These calculated values have been blurred a little, so none is exact.

The approximate r²SCAN+rVV10 work of separation for IrO2 (110) grown on BaZnOS (010) (remark: this method failed a lab check: work of separation) is 2.1 J m⁻².
With approximate HSE, the pairing energy (isolated defects minus complex) for neutral pair from neutral constituents for the Sr_Hf–Li_i center in monoclinic HfO2 (remark: the host may rearrange around Sr_Hf(0)) is about 4.6 eV.
For the valence band offset of Mo0.25W0.75Te2 with respect to WS2 of a WS2/Mo0.25W0.75Te2 heterobilayer (remark: this method failed a lab check: barrier for holes), approximate r²SCAN+rVV10 with HSE06 band edges yields about 0.8 eV.
When the magnesium–vacancy pair moving on the nickel sublattice in Ni (Fm-3m, fcc) is treated with approximate r²SCAN, the diffusion activation energy is about 2.64 eV.
For the Hf_Y–N_O center in cubic Y2O3 (Ia-3) (remark: Hf_Y–N_O(+5) may not be converged), the pairing energy (isolated defects minus complex) for Hf_Y (q = +1) + N_O (q = +4) -> (Hf_Y–N_O) (q = +5) expected from approximate PBE0 is about -0.7 eV.
If approximate HSE is used for the Ta_Hf–N_i center in m-HfO2 (remark: Ta_Hf–N_i(-2) can rearrange into a lower defect; Ta_Hf–N_i can rearrange into a lower defect), the resulting metastable (-2/-1) charge transition level below the CBM is about 3.32 eV.
Approximate HSE06 with spin–orbit coupling | a-Ti0.50Si0.50/Si interface model 9 with In_Si in plane 4 (site 4, 4 Si in the first shell) | energy change on segregation from the bulk | about -1.11 eV
Result for a substitutional C impurity (Ge or Si site) at the Si0.5Ge0.5-on-Si(111) interface (impurity sheet density 1.95×10¹⁴ cm⁻²) (remark: the alloy is an ordered stand-in), approximate r²SCAN level, segregation energy relative to bulk silicon: -0.07 eV.
The approximate r²SCAN data give the upper limit on E_mig for (0 1 0) in-plane diffusion for diffusion of interstitial copper in HfZrO4 (Pc, ordered ferroelectric, charge state +1) as about 1.85 eV.
Approximate HSE (0/+1) charge transition level above the VBM for the Sc_Hf–Ta_Hf center in monoclinic HfO2: about 0.72 eV.
